These calculated values have been blurred a little, so none is exact.

Using approximate HSE06 + spin-orbit coupling, we find that the segregation energy E_seg from the bulk for In substituting for Si in plane 3 (site 1, 4 Si neighbors) at the a-Ti0.33Si0.67/Si interface, sample 2 is -0.6 eV.
Approximate r²SCAN (Ansatz, on VASP's structure) segregation energy E_seg from the bulk for sample 15 of silicon contacted by amorphous Ti0.50Si0.50 with the Si atom at site 4 of plane 2 (adjacent to 1 Ti and 4 Si) replaced by Sb: -0.62 eV.
With approximate r²SCAN (VASP, relaxed, force limit: 0.01), the segregation energy E_seg from the bulk for an atom of arsenic inserted among 3 Ti, 2 Ge and 2 Si neighbours in a void of the amorphous Ti0.50(Si,Ge)0.50 contact film on Si0.5Ge0.5 (sample no. 17, site no. 3) is -0.53 eV.
Going by approximate r²SCAN (VASP, relaxed), the segregation energy E_seg from the bulk for the amorphous Ti0.50(Si,Ge)0.50 contact to Si0.5Ge0.5 with Si replaced by B at film site 2 (sample 1, neighbouring atoms 2 Ti, 3 Ge and 2 Si) should be about -0.5 eV.
Based on approximate r²SCAN (VASP, relaxed), the segregation energy E_seg from the bulk for selenium incorporated in the film on the silicon site surrounded by 7 titanium and 2 silicon atoms (site 10) in sample 8 of silicon contacted with amorphous Ti0.50Si0.50 is estimated at about -2.1 eV.
For In for Si in the film (site 1, with 3 Ti and 3 Si as neighbours) at a contact of amorphous Ti0.50Si0.50 on Si, sample 15, the segregation energy E_seg from the bulk at the approximate r²SCAN (VASP, relaxed, spin orbit: False) level of theory is about -1.32 eV.
According to approximate r²SCAN (Ansatz, on VASP's structure), the segregation energy E_seg from the bulk for B substituting for Si in plane 5 (site 1, 4 Si neighbors) at the a-Ti0.50Si0.50/Si interface, sample 1 equals -0.51 eV.
Our approximate r²SCAN (VASP, relaxed, k points: 4) estimate of the segregation energy E_seg from the bulk for P substituting for Si in plane 3 (site 1, 4 Si neighbors) at the a-Ti0.33Si0.67/Si interface, sample 2 is -0.66 eV.
Question: For S for Si in the film (site 1, with 2 Ti and 4 Si as neighbours) at a contact of amorphous Ti0.50Si0.50 on Si, wide sample 4, what is the segregation energy E_seg from the bulk in approximate r²SCAN (Ansatz, on VASP's structure, force limit: 0.015)? Answer: about -3.23 eV.
System: sample 3 of silicon contacted by amorphous Hf0.50Si0.50 with the Si atom at site 1 of plane 2 (adjacent to 1 Hf and 4 Si) replaced by In; functional: approximate r²SCAN (VASP, relaxed, spin orbit: False); segregation energy E_seg from the bulk: about -1.39 eV.
In the approximate HSE06 + spin-orbit coupling description of substitutional Ga on Ge site 11 (5 Ti, 2 Ge and 1 Si neighbors) in the amorphous Ti0.50(Si,Ge)0.50 contact film on Si0.5Ge0.5 (sample 11), the segregation energy E_seg from the bulk is -0.85 eV.
The segregation energy E_seg from the bulk that approximate r²SCAN (Ansatz, on VASP's structure, k points: 4) assigns to substitutional As on Ge site 5 (5 Ti, 1 Ge and 1 Si neighbors) in the amorphous Ti0.33(Si,Ge)0.67 contact film on Si0.5Ge0.5 (sample 2) is about -1.21 eV.
Next is silicon contacted by amorphous Ti0.50Si0.50 (wide sample 6) with the Si atom at site 5 of plane 1 (first neighbours: 1 Ti, 4 Si) replaced by P, where approximate r²SCAN (VASP, unrelaxed, k points: 3) puts the segregation energy E_seg from the bulk at -0.38 eV.
The segregation energy E_seg from the bulk obtained with approximate r²SCAN (VASP, relaxed) for boron incorporated on the silicon site surrounded by 1 Ti, 1 Ge and 3 Si (plane 1, site 1) in sample 1 of Si0.5Ge0.5 contacted with amorphous Ti0.50(Si,Ge)0.50 is about -0.03 eV.
Result for Se substituting for Si in plane 2 (site 1, 4 Si neighbors) at the a-Ti0.50Si0.50/Si interface, sample 23, approximate r²SCAN (Ansatz, unrelaxed) level, segregation energy E_seg from the bulk: -0.78 eV.
For S for Ge in plane 1 (site 7, with 3 Ti, 2 Ge and 1 Si as neighbours) at a contact of amorphous Ti0.50(Si,Ge)0.50 on Si0.5Ge0.5, wide sample 3, the segregation energy E_seg from the bulk expected from approximate r²SCAN (Ansatz, on VASP's structure, k points: 3) is about -2.30 eV.
Checked the approximate HSE06 + spin-orbit coupling segregation energy E_seg from the bulk for substitutional As on Si site 7 of plane 5, with 4 Si nearest neighbors, in wide sample 1 of an amorphous Ti0.50Si0.50 contact to Si and got about -0.29 eV.
Approximate HSE06 + spin-orbit coupling | the Se impurity occupying Si site 2 in layer 2 of an amorphous Ti0.50(Si,Ge)0.50 contact to Si0.5Ge0.5 (2 Ge and 2 Si neighbors, wide sample 7) | segregation energy E_seg from the bulk | about -1.9 eV
